At the ML-HSE06 + spin-orbit coupling level, the interface of Ga0.25Al0.75As with In0.0625Al0.125Ga0.8125P on a (001) GaAs substrate (remark: this method failed a lab check) shows a hole barrier from the first layer into the second of -0.05 eV.

According to ML-r2SCAN, Ta2N3F (P-1, triclinic) has a predicted band gap of 1.94 eV.

At the ML-r2SCAN+rVV10 with HSE06 band edges level, PbFCl-type LaSF(001) contacted by orthorhombic Cu2SnTe3(010) (remark: this method failed a lab check) shows an electron barrier of 0.09 eV.

According to ML-r2SCAN+rVV10, the (12-1) facet of CaV5Cu2HO16 (P-1, triclinic) has an ionization energy of 7.69 eV.

At the ML-r2SCAN level, Be4As2Pt2PbO12 (C2/c, monoclinic) shows an electronic permittivity by r2SCAN of 4.41.

According to ML-r2SCAN, amorphous Si71Sc29 oxynitride with 12% N (remark: a learned potential made the glass) has a formation energy of -2.85 eV/atom.

At the ML-r2SCAN level, cubic antiperovskite Li3OI shows an electronic permittivity by r2SCAN of 3.84.

At the ML-r2SCAN with HSE06 band edges level, the BAs(001)/LaRh2 interface (remark: this method failed a lab check) shows an electron barrier of 1.29 eV.

At the ML-r2SCAN with HSE06 band edges level, Va_O in Lu17Al6VO36 (P1, triclinic) (remark: further charges may be stable) shows a transition level above valence band (+1/0) of 2.62 eV.

According to ML-r2SCAN, GeRu2O5 (P2_1, monoclinic) has a shear modulus of 105 GPa.

At the ML-r2SCAN level, CsTh2AsP2 (P-3m1, trigonal) (temperature: 300) shows a mean lattice thermal conductivity with one isotope of each element at 300 K by the Boltzmann equation in r2SCAN of 3.5 W/(m K).

According to ML-r2SCAN with HSE06's shift, a-LuO1.11N0.26 (remark: a learned potential made the glass; this method failed a lab check) has a predicted Tauc gap of 3.55 eV.